Surrogate-model predictions

α-Al2O3, Ga_Al-N_O pair
functional: ML-HSE06
binding energy when E_F lies at the conduction band's bottom: -0.87 eV

HfZrO4 [Pc], Cd on Hf's site next to Y on Zr's site, an ordered alloy
functional: estimated HSE06
neutral binding energy: 0.69 eV

zinc-blende InP [F-43m], As_P-I_P pair
functional: ML-predicted HSE06
remark: shallow levels aren't counted
transition level above valence band (+2/0): 1.22 eV

sinoite (Si2N2O), nearest-neighbor pair of a vacant O site and In at a Si site
functional: estimated HSE06
remark: shallow levels aren't counted
transition level for -1/-2 relative to the VBM: 6.49 eV

2H-WS2 [P63/mmc], Cl on S's site next to Zr on W's site
functional: estimated HSE06
remark: shallow levels aren't counted
0/-1 transition level relative to the CBM (downward): 1.43 eV

wurtzite GaN, Ru interstitial carrying total charge +4
functional: ML-HSE06
migration enthalpy: 2.27 eV

InGaZnO4 [P2/m], Y at a Ga site beside substitutional Al on the Zn sublattice, an ordered alloy
functional: surrogate HSE06
binding energy for all-neutral constituents: 0.07 eV

alpha-quartz SiO2 [P3221], complex of sodium at a silicon site and a Sn_Si substitution
functional: estimated HSE06
pair binding energy (Na_Si(+1) + Sn_Si(0) → Na_Si–Sn_Si(+1)): 0.95 eV

germanium, substitutional cobalt on the germanium sublattice paired with substitutional manganese on the germanium sublattice
functional: ML-HSE06
pair binding energy for a Fermi level at the valence band's top: 0.56 eV

β-Ga2O3 [C2/m], Be occupying one Ga site and the Re_Ga substitutional defect on neighbouring sites
functional: ML-HSE06
remark: shallow levels aren't counted
(+3/+2) level measured from the valence band maximum: 0.91 eV

zinc-blende SiGe, B_Si-P_Ge pair, an ordered alloy
functional: ML-predicted HSE06
charge-conserving binding energy for B_Si(-1) + P_Ge(+1) → B_Si–P_Ge(0): 0.3 eV

zinc-blende ZnS, interstitial vanadium diffusion, neutral charge state
functional: ML-r2SCAN meta-GGA
migration barrier: 1.03 eV